Estimated by a model fitted to DFT

ThP(100)/hexagonal BN(0001); ML-predicted r2SCAN+rVV10 (remark: this method failed a lab check: work of separation); W_sep 0.33 J/m²
Ta₂C(0001)/BeO(0001)B; ML-predicted r2SCAN+rVV10 (remark: this method failed a lab check: work of separation); W_sep 2.1 J/m²
Ga(010)/rock salt-structured NbC(110); ML-predicted r2SCAN+rVV10 (remark: this method has passed no lab check, and failed one on pairs that react); W_sep 2.8 J/m²
V₂O₅(001)/Ba₂PbO₄(112); ML-predicted r2SCAN+rVV10; W_sep 0.6 J/m²
CuAl₂(110)/LiTl(100); ML-predicted r2SCAN+rVV10; W_sep 1.57 J/m²
Pnma LaLuO3(001) on F-43m GaSb(110); ML-predicted r2SCAN+rVV10; W_sep 1.27 J/m²
C2/c Pd5B2(100) on Fm-3m Al(110); ML-predicted r2SCAN+rVV10; W_sep 3.88 J/m²
La₂Hf₂O₇(110)/YF₃(010); ML-predicted r2SCAN+rVV10; W_sep 0.79 J/m²
P6/mmm ThNi2(10-10) on Pm-3m PdCu3(100); ML-predicted r2SCAN+rVV10; W_sep 3.44 J/m²
CaMg₂N₂(0001)/AuI(001); ML-predicted r2SCAN+rVV10; W_sep 0.35 J/m²
P63/mcm Y5Ge3(0001) on I4/mcm Ta2Ni(110); ML-predicted r2SCAN+rVV10; W_sep 3.64 J/m²
SrZn₂P₂(0001)/hexagonal MoTe₂(0001); ML-predicted r2SCAN+rVV10; W_sep 0.42 J/m²